# A fitted model's guesses for possibly hypothetical materials

formula	symmetry	system	method	remark	result
Ba5Bi2O9(O2)	C2	-	ML-DFT (r2SCAN)	-	bulk modulus K 72 GPa
film of orthorhombic LaGaO3 (110) on cubic C (110), lattice match 3	-	-	ML-r2SCAN+rVV10	this method failed a lab check	work per unit area to separate the interface into two free surfaces 1.95 J/m²
Pd2Si–SiGe (001) interface	-	-	ML-r2SCAN with HSE06 band edges	this method failed a lab check	Schottky barrier Φ_n 0.76 eV
film of tetragonal MoSi2 (001) on pyrite-type PtAs2 (100)	-	-	ML-r2SCAN+rVV10	this method failed a lab check	work per unit area to separate the interface into two free surfaces 2.29 J/m²
Mg2AlGa10GeS2	Cm	-	ML-DFT (r2SCAN)	-	estimated bandgap 0.00 eV
La5GeTe4 (112)	I4/m	-	ML-r2SCAN+rVV10	-	vacuum work function 2.83 eV
Ca2Pb	Pnma	In_Pb	ML-DD-RSH-CAM	further charges may be stable	acceptor level (0/−) above E_v 0.00 eV
Y8OsSi7O28	Cm	-	ML-DFT (r2SCAN)	without LO-TO splitting	highest Γ-point phonon frequency 1054 1/cm
CuRuON	Pmc21	-	ML-hybrid DFT (HSE06)	-	estimated bandgap 0.16 eV
Sn3Hg4Ge3Se16	C2/m	-	ML-r2SCAN+rVV10	-	shear elastic modulus 13.9 GPa
TaAl3–Si (001) interface	-	-	ML-r2SCAN with HSE06 band edges	this method failed a lab check	Schottky barrier Φ_n 0.37 eV
AgW7Se16	I4/mmm	-	ML-DFT (r2SCAN)	-	shear elastic modulus 26.4 GPa
Ca15ZnSn3Se10S9	Fdd2	-	ML-r2SCAN+rVV10	-	κ_L (avg., isotopically pure, 300 K, r2SCAN-BTE) 2.03 W/mK
Te46Sb28As26 glass	-	-	ML-r2SCAN with HSE06's shift	a learned potential made the glass; this method failed a lab check	estimated optical gap E_opt from Tauc extrapolation 0.60 eV
SiGe3 with an a-La2O3 overlayer	-	-	ML-r2SCAN with hybrid band edges	a learned potential made the glass; this method failed a lab check	electron tunneling barrier 2.43 eV
NiFeSbO6	C2/c	at 300 K	ML-r2SCAN+U	-	monoisotopic lattice thermal conductivity 10.1 W/mK
film of 4H-CdBr2 (0001) [4H polytype] on tetragonal Cu2ZnSnSe4 (100)	-	-	ML-r2SCAN+rVV10	this method failed a lab check	work per unit area to separate the interface into two free surfaces 0.14 J/m²
BaCoSb	F-43m	neutral Va_Ba, Ba-rich	ML-DFT (r2SCAN)	-	ΔE_f 1.54 eV
SmBeO(PO4)	P21/c	-	ML-DFT (r2SCAN)	-	formation enthalpy -3.16 eV/atom
Fm-3m Ag(110) on P4/nmm TmOI(001)	-	-	ML-r2SCAN+rVV10	this method failed a lab check	work per unit area to separate the interface into two free surfaces 0.42 J/m²
RaPtBi	P-6m2	-	ML-r2SCAN+rVV10	-	estimated bandgap 0.00 eV
ZnTe2 (201)	P-421m	from the bulk band edges	ML-r2SCAN+rVV10	-	ionisation energy 5.23 eV
HfTi3Sn4O12	I4mm	-	ML-hybrid DFT (HSE06)	-	estimated bandgap 2.54 eV
PtZr3Ni8	R3m	-	ML-DFT (r2SCAN)	-	shear elastic modulus 88 GPa
KScGeBr6	P-31c	-	ML-r2SCAN+rVV10	-	hole effective mass 11.0 mₑ
Sr2RhIrO8	P-1	-	ML-DFT (r2SCAN)	-	hole effective mass 4.3 mₑ
Sc3MgO (010)	Cm	-	ML-DFT (r2SCAN)	-	specific surface energy 1.26 J/m²
ML WSe2 with an a-Sm0.7Ta0.3O1.54N0.17 overlayer	-	-	ML-r2SCAN with hybrid band edges	a learned potential made the glass; this method failed a lab check; 4f levels left out	electron tunneling barrier 2.26 eV
CdSb4O9 (110)	P2/c	from the bulk band edges	ML-hybrid DFT (HSE06)	-	ionisation energy 6.93 eV
ScIn3S6	P21/m	-	ML-DFT (r2SCAN)	-	formation enthalpy -1.07 eV/atom
In0.125Al0.6875Ga0.1875N/GaN on In0.0625Ga0.9375N(0001)	-	-	ML-HSE06 with spin–orbit coupling	this method failed a lab check	barrier height for holes going from In0.125Al0.6875Ga0.1875N to GaN -0.31 eV
Nb3Co on a-ZrO2	-	-	ML-DFT (r2SCAN)	a learned potential made the glass	work of separation W_sep without relaxation 3.30 J/m²